{"formula": "CaZrO3", "sg": "Pnma", "case": "interstitial H", "xc": "an ML model of the study of a defect (r2SCAN, against HSE06's band edges, with one trapped carrier's self-interaction removed)", "remark": "further charges may be stable", "defect's formation energy in mid-gap, under the growth that favours it [eV]": 0.7}
{"formula": "AlAu6Pd", "sg": "Imm2", "xc": "ML-DFT (r2SCAN)", "bulk modulus [GPa]": 152}
{"formula": "amorphous Si30.1B2.8Ba2.5O60.1N4.5", "xc": "ML-r2SCAN+rVV10", "remark": "a learned potential made the glass", "Young's modulus [GPa]": 65}
{"formula": "P21/c As2Se3(010) on P-43m Cu3TaS4(110)", "xc": "ML-r2SCAN+rVV10", "remark": "this method failed a lab check", "work of separation [J/m²]": 0.5}
{"formula": "RuSr2O5", "sg": "Pnma", "xc": "ML-DFT (r2SCAN)", "formation energy [eV/atom]": -2.2}
{"formula": "Mg2Zn3SiPt6", "sg": "Pca21", "xc": "ML-r2SCAN+rVV10", "bulk modulus [GPa]": 177}
{"formula": "V6Sr8O19", "sg": "Amm2", "xc": "ML-DFT (r2SCAN)", "shear modulus [GPa]": 88}
{"formula": "Nb2S9", "sg": "P-1", "case": "interstitial H", "xc": "ML-r2SCAN+rVV10 with HSE06 band edges", "remark": "further charges may be stable", "transition level above valence band (0/-1) [eV]": 0.6}
{"formula": "Ag8Mn3Te5", "sg": "I4/mmm", "xc": "ML-r2SCAN+D4", "shear modulus [GPa]": 17}
{"formula": "Rb2PbSi", "sg": "I41/a", "case": "temperature: 300", "xc": "ML-DFT (r2SCAN)", "mean lattice thermal conductivity with one isotope of each element at 300 K by the Boltzmann equation in r2SCAN [W/(m K)]": 0.29}
{"formula": "PtPu2F10", "sg": "Pbcm", "xc": "ML-r2SCAN+U+rVV10 and HSE06", "static dielectric constant": 7}
{"formula": "Bi(0001) coating on Y2O3(110)", "xc": "ML-r2SCAN+rVV10 with HSE06 band edges", "electron barrier [eV]": 3.1}
{"formula": "Tb2Se3", "sg": "Pnma", "case": "(100) surface", "xc": "an ML model of the study of adsorption in HSE06+D4 (starting from r2SCAN's structures)", "adsorption energy of CO by HSE06+D4 [eV]": -0.5}
{"formula": "PbZrO3/LaScO3 interface on a (001) Sr0.5Pb0.5HfO3 substrate", "xc": "an ML model of a dielectric-dependent hybrid + spin-orbit coupling", "remark": "this method failed a lab check", "electron barrier from the first layer into the second [eV]": 1.9}
{"formula": "MoCu2O6", "sg": "I-4c2", "xc": "ML-DFT (r2SCAN)", "formation energy [eV/atom]": -1.1}
{"formula": "Ca3La/a-ZrO2", "xc": "ML-DFT (r2SCAN)", "remark": "a learned potential made the glass", "unrelaxed work of separation [J/m²]": 3.7}
{"formula": "orthorhombic Ca2Si(100)/hexagonal MoS2(0001) stack", "xc": "ML-r2SCAN+rVV10 with HSE06 band edges", "valence offset (film less substrate) [eV]": 1.1}
{"formula": "PdZnSr2O5", "sg": "Cmc21", "case": "Br-on-O substitution", "xc": "ML-r2SCAN with HSE06 band edges", "remark": "further charges may be stable", "transition level above valence band (0/-1) [eV]": 1.8}
{"formula": "amorphous Ge-B-W-Si-O (cation ratio Ge:B:W:Si = 50:33:10:7)", "xc": "ML-r2SCAN+rVV10", "remark": "a learned potential made the glass", "density [g/cm³]": 3.4}
{"formula": "Zn0.6875Cd0.3125Se/Zn0.8125Mg0.1875Se interface on a (110) GaAs substrate", "xc": "ML-HSE06 + spin-orbit coupling", "remark": "this method failed a lab check", "electron barrier from the first layer into the second [eV]": 0.3}
{"formula": "MoTi3Se8", "sg": "P4/mbm", "case": "Se–Mo exchange defect, charge: 0", "xc": "ML-r2SCAN+rVV10", "energy to exchange two nearby atoms [eV]": 4.3}
{"formula": "amorphous As94La6 oxide", "xc": "ML-DFT (r2SCAN)", "remark": "a learned potential made the glass", "predicted gap with tail states [eV]": 3.2}
{"formula": "LaNbGaAu", "sg": "P63/mmc", "xc": "ML-DFT (r2SCAN)", "mean linear thermal expansion at 300 K [ppm/K]": 11}
{"formula": "Zn3(BO3)2", "sg": "R-3c", "case": "(01-12) surface, from the bulk band edges", "xc": "ML-DFT (r2SCAN)", "ionization energy [eV]": 7.1}
{"formula": "LiPu2As4NO14", "sg": "P1", "xc": "ML-hybrid DFT (HSE06)", "predicted band gap [eV]": 2.9}
{"formula": "P3221 SiO2(10-10) on P-4m2 AlGaAs2(100) [zincblende (110)], fit 2", "xc": "ML-r2SCAN+rVV10 with HSE06 band edges", "valence offset (film less substrate) [eV]": -3.7}
{"formula": "Cu(001) on CaZrO3(001) (orthorhombic perovskite structure)", "xc": "ML-r2SCAN+rVV10 with HSE06 band edges", "electron barrier [eV]": 1.8}
{"formula": "tin (Sn)", "sg": "Fd-3m", "case": "dilute Mn impurity", "xc": "ML-DFT (r2SCAN)", "heat of solution from its element [eV]": 1.2}
{"formula": "amorphous boron-carbon (28 at.% B and 72 at.% C, density 2.583 g/cm³)", "xc": "ML-r2SCAN+rVV10", "remark": "a learned potential made the glass", "formation energy [eV/atom]": 0.5}
{"formula": "ordered FeAs0.875Sb0.125", "sg": "F-43m", "xc": "ML-DFT (r2SCAN)", "remark": "without LO-TO splitting", "highest zone-center phonon frequency [cm-1]": 279}
{"formula": "TbYb2Ge15Pd3", "sg": "I-4", "xc": "ML-DFT (r2SCAN)", "formation energy [eV/atom]": -0.3}
{"formula": "CuAgCa2Se2F2", "sg": "P-4m2", "xc": "ML-hybrid DFT (HSE06)", "predicted band gap [eV]": 2.2}